# Values estimated by a neural network for possibly hypothetical materials

ML-r²SCAN+D4 run on Ca12Si3O20H4 (space group P-42c, tetragonal) finished: modulus of rigidity = 54 GPa
ML-r²SCAN run on TaHf3C4 (space group C2/m, monoclinic) finished: modulus of rigidity = 218 GPa